Calculated results with some random noise added

We ran approximate HSE06 on an interstitial H atom paired with the O monovacancy at nearest-neighbour distance in baddeleyite (ZrO2) and found that its complex binding energy, v_O(+2) + H_i(+1) → v_O–H_i(+3) is 0.15 eV.
We ran approximate r2SCAN on the interstitial Mn atom in the +3 charge state in HfO2 (space group P21/c) (monoclinic, unpaired electrons: 4) and found that its migration barrier (within the (1 0 0) plane) is 2.82 eV.
When the C_Si-O_C pair in β-SiC is calculated with approximate HSE06, the pair binding energy (C_Si(0) + O_C(+1) → C_Si–O_C(+1)) is 2.18 eV.
When interstitial Al diffusion in ZnTe (space group F-43m) (zinc-blende, charge +3) is calculated with approximate r2SCAN (remark: In r2SCAN a form with the displaced host atom further from the guest, or the host further rearranged, lies up to 0.5 eV below the lowest compact form), the long-range migration barrier (in all three dimensions) is 1.24 eV.
When the +4 state of interstitial Hf atoms in GaN (wurtzite) is calculated with approximate r2SCAN (remark: In r2SCAN a form with the displaced host atom further from the guest, or the host further rearranged, lies up to 0.2 eV below the lowest compact form), the migration barrier (within the (0 0 1) plane) is 1.69 eV.
When the nearest-neighbour configuration of one Te atom in place of a host P atom and the S_P substitutional defect in zinc-blende GaP is calculated with approximate HSE06 (remark: the host may rearrange around S_P–Te_P(0)), the binding energy (Fermi level at the conduction band's bottom) is 0.65 eV.
We ran approximate HSE06 on a Ti atom occupying an Al site next to a Zr_Al substitution in alpha-Al2O3 (space group R-3c) and found that its pair binding energy (Ti_Al(+1) + Zr_Al(+1) → Ti_Al–Zr_Al(+2)) is -0.48 eV.
We ran approximate HSE06 on a complex of a C atom occupying a B site and a V_N vacancy in h-BN (space group P63/mmc) (remark: C_B–v_N can rearrange into a lower defect) and found that its binding energy for C_B(-1) + v_N(-1) → C_B–v_N(-2) is 4.31 eV.
When Al on C's site in diamond is calculated with approximate HSE06, the (0/-1) level measured from the valence band maximum is 0.96 eV.
When Ga_Ti bound to a nearest-neighbour Ti vacancy with charge -5 in TiO2 (space group I41/amd) (anatase) is calculated with approximate r2SCAN (remark: The guest and the vacancy have formal charges of one sign, so they may repel, and be kept together only by the definition), the migration barrier (along [0 1 0]) is 1.68 eV.
When C at an interstitial site next to substitutional P on the Si site in silicon is calculated with approximate HSE06, the thermodynamic charge transition level (+1/0) from the valence band is -0.02 eV.
When a nearest-neighbor pair of interstitial H and a Hf_Y substitution in bixbyite Y2O3 is calculated with approximate HSE06, the complex binding energy, Hf_Y(0) + H_i(-1) → Hf_Y–H_i(-1) is 0.49 eV.
When As on Ga's site next to C on As's site in zinc-blende GaAs is calculated with approximate HSE06, the pair binding energy (As_Ga(0) + C_As(-1) → As_Ga–C_As(-1)) is 0.21 eV.
When Ti migration by the interstitial mechanism in HfZrO4 (space group Pc) (ordered ferroelectric, charge +2, unpaired electrons: 2) is calculated with approximate r2SCAN (remark: r2SCAN's barrier changed by +0.37 eV from the smaller supercell to the larger, so it may not be converged in the cell's size; If the spin changes on the way, to 0 unpaired electrons, the barrier in r2SCAN could be as low as 2.49 eV; If the spin changes on the way, to 0 unpaired electrons, the barrier in HSE06 could be as low as 2.69 eV), the migration barrier (along [1 0 0]) is 2.76 eV.
When cadmium substituting for indium next to magnesium replacing an indium atom in zinc-blende InP is calculated with approximate HSE06 (remark: the host may rearrange around Cd_In–Mg_In(0)), the neutral binding energy is 0.11 eV.
When the nearest-neighbour configuration of substitutional Al on the Zn site and a single O vacancy in wurtzite ZnO (space group P63mc) is calculated with approximate HSE06, the transition level above valence band (+3/+1) is 1.66 eV.